Surrogate-model predictions

| compound | system | method | remark | result |
|---|---|---|---|---|
| polar orthorhombic HfO2 | Cu interstitial adjacent to one O atom in an interstitial position | surrogate HSE06 | shallow levels aren't counted | (-1/-3) level measured from the valence band maximum 5.13 eV |
| α-Al2O3 | extra Ni atom between lattice sites adjacent to one Ga atom in place of a host Al atom | ML-estimated HSE06 | shallow levels aren't counted | +1/0 thermodynamic level (from VBM) 4.23 eV |